Estimates for ideal, clean interfaces

With estimated r2SCAN+rVV10, we obtain for ScNbO4(010)/MgWO4(010) a work of separation of 1.76 J/m².

With estimated r2SCAN+rVV10, we obtain for RbAu(110)/CuFeO2(01-12) a work of separation of 0.81 J/m².

Calculations on Fd-3m YPt2(110) on Fm-3m Xe(110) with estimated r2SCAN+rVV10 (remark: this method failed a lab check: work of separation) yield a work of separation of 0.28 J/m².

Calculations on Sr2Ru3O10(100)/PtF4(100) with estimated r2SCAN+rVV10 (remark: this method failed a lab check: work of separation) yield a work of separation of 0.95 J/m².

Calculations on TiTe2(0001)/K2PdCl6(111) with estimated r2SCAN+rVV10 (remark: this method failed a lab check: work of separation) yield a work of separation of 0.23 J/m².

With estimated r2SCAN+rVV10, we obtain for NiB(111)/Pt2Si(101) a work of separation of 2.62 J/m².

Calculations on TiAl3(112)/Ca2Ta2O7(100) with estimated r2SCAN+rVV10 (remark: this method failed a lab check: work of separation) yield a work of separation of 1.12 J/m².

With estimated r2SCAN+rVV10, we obtain for LaPt2(111)/FePt(001) a work of separation of 3.43 J/m².

With estimated r2SCAN+rVV10, we obtain for LiO(11-20)/K3AuO(110) a work of separation of 1.18 J/m².

With estimated r2SCAN+rVV10, we obtain for GeSe(001)/K3OI(110) a work of separation of 0.33 J/m².

With estimated r2SCAN+rVV10, we obtain for LuIr2(100)/ZnGa2S4(100) (remark: this method failed a lab check: work of separation) a work of separation of 1.83 J/m².

Calculations on R-3m PtTe(0001) on P21/m TaSe3(10-2) with estimated r2SCAN+rVV10 yield a work of separation of 0.29 J/m².

With estimated r2SCAN+rVV10, we obtain for NbTe2(10-1)/BaTiF6(01-12) (remark: this method failed a lab check: work of separation) a work of separation of 0.22 J/m².

Calculations on SrNbO3(100)/Nb3Se4(10-10) with estimated r2SCAN+rVV10 yield a work of separation of 1.31 J/m².

Calculations on Ti2N(210)/TiRu(100) with estimated r2SCAN+rVV10 yield a work of separation of 4.79 J/m².

Calculations on WN(10-12)/GdSb(100) with estimated r2SCAN+rVV10 yield a work of separation of 3.22 J/m².

With estimated r2SCAN+rVV10, we obtain for TiW(100) [bcc (100)]/PtO2(110) (remark: this method failed a lab check: work of separation) a work of separation of 6.49 J/m².

With estimated r2SCAN+rVV10, we obtain for CaCrO4(101)/Sb2Te3(0001) a work of separation of 0.28 J/m².

With estimated r2SCAN+rVV10, we obtain for VH2(111)/HfTe5(010) a work of separation of 0.49 J/m².

Calculations on cubic ZnS(111)A/BaWO4(001) with estimated r2SCAN+rVV10 yield a work of separation of 0.4 J/m².

Calculations on Hf5Ge3(0001)/SrAgP(10-10) with estimated r2SCAN+rVV10 (remark: this method failed a lab check: work of separation) yield a work of separation of 1.79 J/m².

Calculations on hexagonal Co(10-10)/TiAl(001) with estimated r2SCAN+rVV10 yield a work of separation of 4.98 J/m².

With estimated r2SCAN+rVV10, we obtain for an Au(001) coating on Ti-terminated Mn5Si3-structured Ti5Si3(0001) (remark: this method has passed no lab check, and failed one on pairs that react) a work of separation of 3.66 J/m².

Calculations on a Sn(100) coating on Ti-terminated 312 MAX-structured Ti3AlC2(0001) with estimated r2SCAN+rVV10 (remark: this method has passed no lab check, and failed one on pairs that react) yield a work of separation of 3.28 J/m².

With estimated r2SCAN+rVV10, we obtain for IrSi(010)/PtSe2(0001) a work of separation of 1.35 J/m².

With estimated r2SCAN+rVV10, we obtain for V3Si(100)/Li2S(111) (remark: this method failed a lab check: work of separation) a work of separation of 1.01 J/m².

With estimated r2SCAN+rVV10, we obtain for Pmmn Ag3Sn(001) on P-6m2 WC(10-10) a work of separation of 1.87 J/m².

Calculations on a Pb(111) coating on CuAl2-structured Ta2B(101) with estimated r2SCAN+rVV10 (remark: this method has passed no lab check, and failed one on pairs that react) yield a work of separation of 2.36 J/m².

With estimated r2SCAN+rVV10, we obtain for Zr(10-10)/Nb5Se4(100) a work of separation of 2.05 J/m².

With estimated r2SCAN+rVV10, we obtain for SmRh(111)/RbTbSe2(0001) (remark: this method failed a lab check: work of separation) a work of separation of 0.56 J/m².

With estimated r2SCAN+rVV10, we obtain for HfS2(0001)/ZrS3(001) a work of separation of 0.26 J/m².

Calculations on Ti5Si3(0001)/CoSi2(111) with estimated r2SCAN+rVV10 yield a work of separation of 3.5 J/m².